Compound & Space group & Functional & Interband ε2 (5 eV) \\
\hline
Ti$_4$Ni$_{15}$As$_4$Pt$_5$ & No. 123 & ML-r²SCAN & 7.30 \\
TiTeS & No. 12 & ML-r2SCAN+rVV10 & 7.89 \\
AlPdMg & No. 107 & ML-r²SCAN & 5.45 \\
Pd4Au5In & P4/mmm & ML-r²SCAN & 5.25 \\
La2Fe7Sn & P-4m2 & ML-r²SCAN & 7.12 \\
MoHfGe & No. 62 & ML-r²SCAN & 10.3 \\
YZn$_2$Rh$_5$B$_2$ & No. 127 & ML-r²SCAN & 9.0 \\
La8Mg3Al10Ga20 & Pnnm & ML-r²SCAN & 6.82 \\
Cu$_5$Sr$_5$B$_2$ & No. 216 & ML-r²SCAN & 3.11 \\
InPt$_2$Pd$_4$ & No. 12 & ML-r²SCAN & 5.08 \\
Mo$_6$V$_5$Hf & No. 71 & ML-r²SCAN & 14.9 \\
LaCa2PtGa & I4mm & ML-r²SCAN & 6.15 \\